Calculated results with some random noise added

| Compound | Case | Theory | Ε(-1/-2) above the valence band maximum [eV] |
|---|---|---|---|
| rhombohedral LaAlO3 | complex of Ca substituting for La and N substituting for O | approximate HSE06 | 1.74 |